Compound  Space group  Method  Electron Fröhlich parameter α_e
Na3TaF8  C2/c  ML-r²SCAN  16.5
BaLaCuSeS2  Cmcm  ML-r2SCAN+rVV10 and r2SCAN  1.91
Cs2S2O7  C2/c  ML-r²SCAN  4.8
BaBiO2Br  Cmcm  ML-r²SCAN  3.18
Ba2ZnSbN  P21/m  ML-r2SCAN+rVV10 and r2SCAN  1.43
Zn2Fe4Ag6TePt2O18  R-3  ML-r²SCAN  1.43
SrAs2F12  P-1  ML-r2SCAN+rVV10 and r2SCAN  5.4
Ni2Zn2OF6  R-3m  ML-r²SCAN  2.29
PbIn2O4  P-1  ML-r2SCAN+rVV10 and r2SCAN  2.00
Hg2SiO4  Cmmm  ML-r²SCAN  1.65
SrHfV2O8  C2/m  ML-r²SCAN  4.4
YInF6  P-1  ML-r²SCAN  4.6
MoW3Se2S6  P-6m2  ML-r2SCAN+rVV10 and r2SCAN  0.0121
BeZnIn6F13  P-1  ML-r²SCAN  4.4
Ca4SbF5  Immm  ML-r²SCAN  2.49
YAsTe3  P21/m  ML-r2SCAN+rVV10 and r2SCAN  0.63
Cs2Cr2O7  C2/c  ML-r²SCAN  16.9
RaZnB2O5  C2  ML-r²SCAN  2.77
BaCaZnTeO6  P1  ML-r²SCAN  2.03
SrCuF5  Immm  ML-r²SCAN  9.4
LuCrO3  P63/mmc  ML-r²SCAN  2.82
NaSrCaLaH12Ir2  P21  ML-r²SCAN  2.80
KRbH6C2O6  Pna21  ML-r2SCAN+rVV10 and r2SCAN  6.5
TmLuMo2O9  Pmmm  ML-r²SCAN  3.8
KBaNbS4  Pnma  ML-r2SCAN+rVV10 and r2SCAN  4.1
Ag4CdSi2S7  Cc  ML-r²SCAN  0.77
Rb2ScNbO5  P-1  ML-r²SCAN  5.5
RaSrCaSe3  C2/c  ML-r2SCAN+rVV10 and r2SCAN  1.91
KPbIO6  C2/m  ML-r²SCAN  2.67
Ba2Al3InSe8  I-4m2  ML-r2SCAN+rVV10 and r2SCAN  1.48
Sc4Ti3SnO14  P1  ML-r²SCAN  4.5
Ca2Mg6Zn3P8  P21/m  ML-r²SCAN  0.82